Rough figures, taken from calculations and perturbed at random

Compound; Symmetry; System; Functional; Result
monoclinic HfO2; P21/c; Sc on Hf's site next to W on Hf's site; approximate HSE06; association energy for Sc_Hf^-1 + W_Hf^-1 → (Sc_Hf–W_Hf)^-2 (isolated defects minus complex) -0.34 eV
monoclinic HfZrO4; Pc; pair made of Hf-site Ga and an O vacancy, an ordered alloy; approximate HSE06; (+1/+2) charge transition level above the VBM 0.49 eV